Rough figures, taken from calculations and perturbed at random

Q: What does approximate HSE06 give for a La_Hf substitution paired with a W_Hf substitution in monoclinic HfO2 (remark: some electrons of La_Hf–W_Hf(-4) may be the host's own; some electrons of W_Hf(-3) may be the host's own)?
A: The pair binding energy (La_Hf(-1) + W_Hf(-3) → La_Hf–W_Hf(-4)) is 0.31 eV.

Task: estimate the approximate HSE06 result for Zn on Al's site next to a vacancy of Al in α-Al2O3 (R-3c) (remark: Zn_Al–v_Al(0) can rearrange into a lower defect; Zn_Al–v_Al can rearrange into a lower defect; the host may rearrange around v_Al(+1); v_Al can rearrange into a lower defect).
Answer: binding energy (positive if they attract) (Zn_Al(-1) + v_Al(+1) → Zn_Al–v_Al(0)) 0.01 eV

Q: What does approximate HSE06 give for O substituting for C beside Mg substituting for Si in 4H-SiC?
A: The +1/0 ionization level above the VBM is 0.46 eV.